Estimates, from a fitted model

For each compound: ML-estimated lattice contribution to the thermal conductivity [W/m·K]; ML-estimated enthalpy of formation ΔH_f [eV per atom]; ML-estimated coefficient of thermal conductivity [W/(m K)]
Sb$_{2}$BeSn: 9.8 -0.01 8.5
Cu0.26Ag0.74InTe2: 1.39 -0.30 1.30
Tb$_{2}$In$_{4}$Pt$_{3}$: 2.62 -0.9 18.3
Cd$_{6}$CoSr$_{3}$Sb$_{7}$: 0.82 -0.48 0.93
Bi$_{2}$Zn$_{2}$Yb: 2.15 -0.41 1.92
Cu$_{6}$P$_{5}$Pd$_{2}$: 1.44 -0.23 15.0
RuGe$_{0.09}$Sb$_{2}$Te$_{0.91}$: 1.36 -0.29 2.14
In$_{8}$Hf$_{15}$Na$_{2}$Sb$_{21}$: 1.78 -0.53 9.6
InK$_{3}$As$_{2}$: 0.80 -0.56 1.27
AuInNa$_{2}$: 1.85 -0.31 48.7
Cu$_{0.995}$Rh$_{0.005}$As$_{2}$: 2.34 -0.07 11.7
NdGe4Al8: 3.17 -0.25 17.5
Gd0.98Pd0.92SbSm0.02: 2.87 -1.2 1.56
Cs0.05InCu0.95Te2: 3.33 -0.35 3.16
Eu4CdIr: 1.19 -0.40 0.92
Hf$_{2}$Sr$_{5}$Sb$_{6}$: 1.09 -1.0 1.04
Bi$_{2}$SeI: 0.72 -0.30 0.62
Ba$_{0.552}$Fe$_{4}$Sb$_{12.04}$Sr$_{0.368}$: 1.69 -0.20 1.79
Nb$_{0.86}$CoBi$_{0.08}$Sb$_{0.92}$: 3.96 -0.33 6.8
ZnCa$_{2}$Sb$_{2}$: 1.38 -0.9 1.44
EuZn2Bi2: 1.92 -0.47 2.30
Li$_{4}$P$_{2}$S: 2.05 -0.9 2.43
CuZnAlSe$_{3}$: 5.2 -0.8 2.28
Sr$_{0.94}$Fe$_{3.8}$Co$_{0.2}$Sb$_{12.08}$: 1.64 -0.19 1.64
Ru5BiB2: 3.24 -0.07 11.7
EuAl2Ga8Sn2Se18: 1.34 -0.9 0.79
SrCd$_{2}$N$_{2}$ (space group P$\bar{3}$m1, trigonal): 5.4 -0.28 6.9
FeSi$_{0.85}$Ge$_{0.15}$: 8.6 -0.35 5.6
Ag$_{2}$ZnGeTe$_{4}$: 0.85 -0.21 0.97
CdSiSb$_{2}$: 4.26 -0.03 4.68
CeNi$_{1.72}$As$_{1.85}$P$_{0.15}$: 3.85 -0.9 6.1
CoSb2S: 5.7 -0.33 5.3